Estimates, from a fitted model

For each compound: ML-estimated volume per atom [Å³]; ML-estimated bulk modulus K [GPa]; ML-estimated Debye temperature Θ_D [kelvin]
TbTa3O9 = 12.25, 171, 449
AlCdH4O2F5 = 9.94, 42.6, 371
P2_1/c Li2CuC2O6 = 10.37, 47.8, 441
In5Er3O12 = 13.39, 166, 419
PdMnF6 = 12.61, 24.6, 308
MnH4C4O6 = 10.72, 26.3, 340
P2_1/c CdGe3S4Cl3 = 24.9, 21.1, 194
Na2Li4Si6O15 = 11.69, 60, 591
Zn3K2As2CO11 = 13.93, 55, 350
TiCo1.3Fe0.7Si = 11.90, 203, 544
P2_1/c Hf0.99La0.01O2 = 11.55, 193, 481
CdK4Sb15AsS27 = 26.0, 22.9, 192
GdK3Sb2 = 37.9, 20.2, 172
Tb3Co29Si4Ge10 = 12.78, 165, 398
Ba2V2Ni(NO)2 = 14.46, 112, 354
Hf2KAs3O12 = 15.68, 55, 355
Sr6CuH2W4O20 = 12.82, 97, 344
Al2CFe2Tm = 13.73, 146, 431
Ga3Cu5Cl19 = 24.8, 13.5, 170
P6_3/mcm Fe3Pr5Cl = 25.6, 45.8, 182
RuSnY = 20.8, 108, 289
Ag0.49K0.51TaF6 = 15.58, 20.2, 157
Fe2Dy2C3 = 13.42, 151, 391
ZrCuH8Sn2NO6 = 10.92, 31.7, 325
ZrP2H4O9 = 11.18, 38.5, 421
K3TiAs3NO9 = 15.88, 37.4, 317
GaTlY = 23.5, 67, 231
Li4Hg0.25Cd0.75As2 = 17.90, 41.2, 316
AgCr2RbO7 = 16.23, 28.4, 226
KSiBiO4 = 15.58, 48.6, 324
P9H10INO = 15.80, 12.1, 237
Mn4Sb2O9 = 11.76, 148, 461